Rough figures, taken from calculations and perturbed at random

Crystal & Case & Theory & Energy gain upon As_Si(+1) + C_i(-2) → As_Si–C_i(-1) [eV] \\
\hline
4H-SiC & complex of interstitial C and a single As atom replacing Si at nearest-neighbour separation & approximate HSE06 & 1.37 \\